{"formula": "interface between crystalline MoNb and a-Al₂O₃", "xc": "ML-r2SCAN", "remark": "a learned potential made the glass", "unrelaxed W_sep [J m-2]": 2.50}
{"formula": "Y3Rh on amorphous Al2O3", "xc": "ML-r2SCAN", "remark": "a learned potential made the glass", "unrelaxed W_sep [J m-2]": 3.42}
{"formula": "Zn on amorphous Al2O3", "xc": "ML-r2SCAN", "remark": "a learned potential made the glass", "unrelaxed W_sep [J m-2]": 0.72}
{"formula": "interface between Hf₃Cu and a-Al₂O₃, with 2 O/nm² at the interface", "xc": "ML-r2SCAN", "remark": "a learned potential made the glass", "unrelaxed W_sep [J m-2]": 3.32}